Surrogate-model predictions

With ML-HSE06, we obtain for a nearest-neighbor In_La–Oᵢ pair in hexagonal La₂O₃ (remark: shallow levels aren't counted) a charge-state transition level (0/-2) referenced to the VBM of 2.1 eV. With ML-estimated HSE06, we obtain for a nearest-neighbor Cᵢ–Fᵢ pair in rutile SnO₂ (space group P4₂/mnm) (remark: shallow levels aren't counted) a charge-state transition level (+3/+1) referenced to the VBM of 2.02 eV. Calculations on a nearest-neighbor Cᵢ–Fᵢ pair in diamond (C) with ML-predicted HSE06 (remark: shallow levels aren't counted) yield a charge-state transition level (-1/-2) referenced to the VBM of 5.14 eV. With ML-HSE06, we obtain for a nearest-neighbor Lu_Al–V_N pair in wurtzite AlN (remark: shallow levels aren't counted) a charge-state transition level (-1/-2) referenced to the VBM of 5.13 eV.